Machine-learning estimates, not calculations

zircon-type ZrSiO4, pair made of an O vacancy defect and Ga on the Zr site (Vac_O–Ga_Zr) | surrogate HSE06 hybrid DFT (remark: shallow levels aren't counted) | transition level ε(+2/+1) measured from the VBM: 0.16 eV
4H-SiC, pair made of N on the Si site and Bi on the Si site (N_Si–Bi_Si) | ML-predicted HSE06 hybrid DFT (remark: shallow levels aren't counted) | transition level ε(+1/0) measured from the VBM: 1.73 eV
alpha-Al2O3, pair made of Mg on the Al site and Cu on the Al site (Mg_Al–Cu_Al) | surrogate HSE06 hybrid DFT (remark: shallow levels aren't counted) | transition level ε(+2/+1) measured from the VBM: 0.03 eV
cubic In2O3, pair made of a N interstitial defect and Si on the In site (N_i–Si_In) | ML-predicted HSE06 hybrid DFT (remark: shallow levels aren't counted) | transition level ε(+1/0) measured from the VBM: 1.89 eV
beta-Ga2O3, pair made of Ge on the Ga site and Ba on the Ga site (Ge_Ga–Ba_Ga) | surrogate HSE06 hybrid DFT (remark: shallow levels aren't counted) | transition level ε(+2/+1) measured from the VBM: 0.65 eV
alpha-quartz SiO2 (space group P3221, trigonal), pair made of P on the O site and N on the O site (P_O–N_O) | ML-estimated HSE06 hybrid DFT (remark: shallow levels aren't counted) | transition level ε(+2/+1) measured from the VBM: 1.72 eV